Properties predicted by machine learning for possibly hypothetical materials (not calculations).

| Crystal | Symmetry | Functional | Atomic volume [Å³ per atom] |
|---|---|---|---|
| K2NpO2Cl4 | C2/m | ML-r2SCAN+U | 26 |
| pyrite-type magnesium peroxide | - | ML-r2SCAN+U | 9.3 |
| Ca3Lu2Nb2Mo3O20 | P2/c | ML-HSE | 13 |
| HfCoRu2C | P4/mmm | ML-r²SCAN | 13 |
| Zr2TaMoC4 | C2 | ML-r²SCAN | 12 |
| RbMn(O2)2 | P-1 | ML-r²SCAN | 18 |
| BaLa3Sc3GaSi4Au | P-6m2 | ML-r²SCAN | 25 |
| Hf3Te4 | C2/m | ML-r²SCAN | 27 |